ML estimates for real and hypothetical materials:

1. cubic hafnium tungstate: ML-r2SCANh static permittivity 9.8
2. Sn2CdCaP4 (space group I-4, No. 82): ML-r2SCAN and r2SCAN+rVV10 static permittivity 12.8
3. RuSiO6 (space group Cm): ML-r2SCAN and r2SCAN+rVV10 static permittivity 5.58
4. Ti2GeO5 (space group Pnma, No. 62): ML-r2SCAN+U static permittivity 20.6
5. Cu8Ga16Te21O7 (space group P2_1/m, No. 11): ML-r2SCAN+U and HSE06 static permittivity 11.6
6. WMo2TaU3K2O20 (space group R-3m, No. 166): ML-r2SCAN+U and HSE06 static permittivity 17.1
7. Au3InBa2Se3O14 (space group P-1, No. 2): ML-r²SCAN static permittivity 8.6
8. BeSr3O4 (space group R-3c, No. 167): ML-r²SCAN static permittivity 13.7
9. In7ScP8 (space group F-43m, No. 216): ML-r2SCANh static permittivity 11.7
10. Sr2IrO5 (space group Pna21): ML-r2SCAN+U static permittivity 16.2
11. Ga20AuY11O48 (space group C2, No. 5): ML-r2SCAN+U, with HSE06's ε∞ static permittivity 15.6
12. TlBr3 (space group R-3): ML-r2SCAN+D4 static permittivity 10.0
13. Ti5Sc2CuO14 (space group P-1, No. 2): ML-r2SCAN+U and HSE06 static permittivity 31.0
14. Cu2AlLuLaO7 (space group P2, No. 3): ML-r²SCAN static permittivity 22.7
15. Fe3O4F (space group Cmcm, No. 63): ML-r²SCAN static permittivity 19.4
16. CaCuTe2O6 (space group C2/c, No. 15): ML-r2SCAN and HSE06 static permittivity 9.3
17. GaIn15O24 (space group R-3, No. 148): ML-r²SCAN static permittivity 12.1
18. VBa2O4 (space group P2_1/c, No. 14): ML-r2SCAN+U, with HSE06's ε∞ static permittivity 17.9
19. Ga2TeSe2 (space group I4_1md, No. 109): ML-r2SCAN and r2SCAN+rVV10 static permittivity 8.9
20. In2Te2S (space group Imm2, No. 44): ML-r2SCAN, with HSE06's ε∞ static permittivity 11.5
21. TlRbI2 (space group Fm-3m, No. 225): ML-r2SCAN and r2SCAN+rVV10 static permittivity 10.6
22. La4As2O9 (space group P1): ML-r2SCANh static permittivity 12.1
23. CaCuTiP3O12 (space group R3c, No. 161): ML-r²SCAN static permittivity 16.8
24. Sn2Ni2SrO7 (space group C2/m, No. 12): ML-r2SCAN+U and HSE06 static permittivity 15.0
25. Ca10In2Se13 (space group R-3m): ML-r2SCAN and r2SCAN+rVV10 static permittivity 11.9
26. BaMg(PO4)F (space group P21/c): ML-r2SCAN and HSE06 static permittivity 8.9
27. ScLuGe2O7 (space group P-1, No. 2): ML-r²SCAN static permittivity 12.7
28. Ga2Ag2SeS3 (space group C2, No. 5): ML-r2SCAN and r2SCAN+rVV10 static permittivity 9.3
29. NiZnBaF6 (space group P-31c, No. 163): ML-r2SCAN+U and HSE06 static permittivity 7.4
30. RbSeO2F (space group P2_1/m, No. 11): ML-r²SCAN static permittivity 5.90
31. CsCl-type calcium selenide: ML-r2SCAN and r2SCAN+rVV10 static permittivity 40.1
32. HgO (mercury(II) oxide) (space group Pnma, No. 62): ML-r2SCAN and r2SCAN+rVV10 static permittivity 10.2